formula	symmetry	system	method	remark	result
double perovskite La2MgGeO6	-	Zr at the La position	ML-r2SCAN with HSE06 band edges	further charges may be stable	(+1/0) thermodynamic transition level above the valence band edge 5.0 eV
AgTaO3/Sr0.5Pb0.5HfO3 heterostructure, (001) orientation, at the in-plane lattice constant of La0.5Y0.5AlO3	-	-	an ML model of a dielectric-dependent hybrid+SOC	this method failed a lab check	Ev(AgTaO3) - Ev(Sr0.5Pb0.5HfO3) -0.3 eV
Sc2AsSn	P63/mmc	(10-10) surface plane	ML-RPBE	-	N adsorption energy (RPBE) -0.3 eV
β-Al1.25Ga0.75O3/β-Al0.75In0.25GaO3 on β-In0.25Ga1.75O3(001)	-	-	an ML model of a dielectric-dependent hybrid+SOC	this method failed a lab check	Ec(β-Al0.75In0.25GaO3) - Ec(β-Al1.25Ga0.75O3) -0.6 eV
P212121 GeF2(101) on P63mc ZnS(0001)A [4H polytype]	-	-	ML-r2SCAN+rVV10	this method failed a lab check	interfacial work of separation 0.7 J/m2
LiHgI3	P1	-	ML-HSE06	-	estimated bandgap energy 2.9 eV
amorphous Cu–Ga–Se–S (27 at.% Cu, 26 at.% Ga, 18 at.% Se and 29 at.% S)	-	-	ML-r2SCAN with HSE06's shift	a learned potential made the glass; this method failed a lab check	estimated E_Tauc 1.8 eV
MgS(100)/Si(111) interface, lattice match 2	-	-	ML-r2SCAN+rVV10 with HSE06 band edges	-	Ev(MgS) - Ev(Si) -2.6 eV
Au(111) deposited on Ti-terminated Ti2SnC(0001) (211 MAX type)	-	-	ML-r2SCAN+rVV10	this method failed a lab check	interfacial work of separation 4.3 J/m2
amorphous La0.9Ta0.1O1.6 on monolayer MoSe2	-	-	ML-r2SCAN with hybrid band edges	a learned potential made the glass; this method failed a lab check	Ec(La0.9Ta0.1O1.6) - Ec(MoSe2) 3.4 eV
amorphous Al73Ti22Na5 oxide	-	-	ML-r2SCAN with HSE06's shift	a learned potential made the glass; this method failed a lab check	estimated E_Tauc 4.4 eV
Sr2GeSe4	P21/m	-	ML-HSE06	-	optical dielectric constant 5.5